Values estimated by a neural network (not simulated directly):

| crystal | symmetry | functional | result |
|---|---|---|---|
| Y4Lu3GaSb2Ir | Cmcm | ML-r2SCAN+rVV10 | cohesive energy 5.3 eV/atom |
| NiSb4Pd2Pt | P-3m1 | ML-DFT-r2SCAN | highest plasma frequency 6.2 eV |
| NaHgO | I4/mmm | ML-DFT-r2SCAN | volume 18 Å³/atom |
| LaAgW2O8 (silver lanthanum double tungstate) | P-1 | ML-DFT-r2SCAN | zero point energy 64 meV/atom |